1. cubic InP(111)A with a hexagonal CuS(0001) overlayer, fit 2: ML-r2SCAN+rVV10 (remark: this method failed a lab check) interfacial work of separation 1.30 J m⁻²
2. CsCu3I4Cl6 (No. 11): ML-HSE06 predicted electronic band gap 1.02 eV
3. bilayer ZnSeO3(H2O): ML-r2SCAN+rVV10 (remark: this method failed a lab check) work of adhesion 0.267 J m⁻²
4. YN (No. 225), Gd at the Y position, under the most favorable growth conditions for the defect: ML-r2SCAN with HSE06 band edges (remark: further charges may be stable) formation energy (E_F = E_g/2) -0.08 eV
5. Rb16Co7CdI8Br24 (1 1 -1) surface (No. 8): ML-r2SCAN surface energy σ 0.13 J m⁻²
6. TaNb2Mo (1 1 0) surface (No. 216): ML-PBEsol work function φ 4.65 eV
7. K2Sr2Si2O7 (10-10) surface (No. 162): ML-r2SCAN ionisation energy 3.60 eV
8. YAg on an AlP(001) substrate: ML-r2SCAN interfacial energy σ -0.64 J m⁻²
9. Ag2Ra3Te4 (No. 69): ML-r2SCAN isotropic average of the lattice thermal conductivity tensor at room temperature without isotopic disorder (phonon Boltzmann equation, r2SCAN meta-GGA) 0.66 W/(m·K)
10. NbC(100)–1L α-In2Se3 (tetrahedral In down) interface: ML-r2SCAN+rVV10 with HSE06 band edges (remark: this method failed a lab check) electron injection barrier 0.00 eV
11. Sc5O2N3 (R-3m), neutral O vacancy, O-rich: ML-r2SCAN E_form 6.35 eV
12. K(NH3)Cl (1 1 0) surface (No. 199): ML-r2SCAN ionisation energy 6.09 eV